Neural-network predictions for possibly hypothetical materials:

We ran ML-r2SCAN+rVV10 with HSE06 band edges on substitutional aluminum on the magnesium site (Al<sub>Mg</sub>) in trigonal Mg<sub>3</sub>Sb<sub>2</sub> [#164] (remark: further charges may be stable) and found that its (1+/0) defect level above the top of the valence band is 0.60 eV.
We ran ML-r2SCAN+rVV10 on RuO<sub>2</sub>(100) [P4<sub>2</sub>/mnm] on a BaSnO<sub>3</sub>(110) [Pm-3m] substrate (remark: this method failed a lab check) and found that its work per unit area to separate the interface into two free surfaces is 1.97 J/m^2.
We ran an ML model of the study of a defect (r2SCAN, against HSE06's band edges, with one trapped carrier's self-interaction removed) on substitutional indium on the cadmium site (In<sub>Cd</sub>) in tetragonal CdGeP<sub>2</sub> [#122] (remark: further charges may be stable) and found that its defect formation energy E<sub>f</sub> (E<sub>F</sub> at midgap, most favorable chemical potentials) is 0.23 eV.
We ran ML-DFT (r2SCAN) on amorphous Sn56Sr30Nb14 oxide (remark: a learned potential made the glass) and found that its total dielectric constant (electronic + ionic) is 14.7.
When La2OSe2 [P21/c] is calculated with ML-DFT (r2SCAN), the optical dielectric constant is 6.37.
When the amorphous SiO<sub>2</sub>/HfO<sub>2</sub> interface modified by an oxide layer of 75 at.% W and 25 at.% Ba on a cation basis is calculated with ML-DFT (r2SCAN) (remark: a learned potential made the glass; this method failed a lab check; the HfO2 is largely crystalline), the V<sub>th</sub> shift is -0.631 V.
We ran ML-DFT (r2SCAN) on amorphous 51.9GeO<sub>2</sub>-25.2Y<sub>2</sub>O<sub>3</sub>-23Ta<sub>2</sub>O<sub>5</sub> (mol%) (remark: a learned potential made the glass) and found that its formation energy per atom (ΔE<sub>f</sub>) is -2.93 eV per atom.
We ran ML-r2SCAN and PBEsol+U on MgSe<sub>4</sub>Y<sub>2</sub> spinel and found that its optical dielectric constant is 6.01.